Estimated by a model fitted to DFT

When interstitial F next to interstitial N in monoclinic HfO2 in P21/c is calculated with surrogate HSE06 (remark: shallow levels aren't counted), the E(2−/4−) - E$_{VBM}$ is 3.9 eV.
When N migration by the interstitial mechanism in SiC in P63mc (4H, charge -3) is calculated with ML-r²SCAN, the migration barrier is 2.48 eV.